Ni16CeSi7O32 (space group P-43m, No. 215) by ML-r2SCAN+U → Debye temperature of the mean phonon frequency 815 K
Mg2IrNiLa (space group I-4m2, No. 119) by ML-DFT (r2SCAN) → reflectance (650 nm) 59.2 %
Mn2ScB6 (space group Immm, No. 71) by ML-DFT (r2SCAN) → cohesive energy 5.83 eV/atom
BiPt5La8 (space group I-4, No. 82) by ML-r2SCAN+rVV10 → absorption of a small sphere in water (700 to 1350 nm) 6.15 μm²/μm³